Estimated by a model fitted to DFT

crystal; space group; case; method; result
α-Al2O3; R-3c; Cu on the Al sublattice in the first coordination shell of Fe on the Al sublattice; surrogate HSE06; pair binding energy at total charge 0 0.58 eV
rock-salt MgO; -; K_Mg substitutional defect and Sc at a site normally held by Mg side by side; ML-estimated HSE06; pair binding energy at total charge +2 -0.19 eV
wurtzite GaN; P63mc; nearest-neighbor pair of an extra, interstitial N atom and a Ga_i interstitial; ML-estimated HSE06; association energy for Ga_i(+2) + N_i(+1) → Ga_i–N_i(+3) 1.03 eV
o-HfO2; Pca21; Si atom occupying an O site next to an extra, interstitial Na atom; ML-HSE06; charge-neutral pair binding energy 2.89 eV